Q: What does ML-r2SCAN give for CaGaON (space group R3m, no. 160) (at a temperature of 300 K)?
A: The k_L (no isotope scattering) is 22.7 W/m-K.

Task: estimate the ML-r2SCAN result for Al(CrO4)(OH) (space group P21/c, no. 14) (at a temperature of 300 K).
Answer: k_L (no isotope scattering) 6.0 W/m-K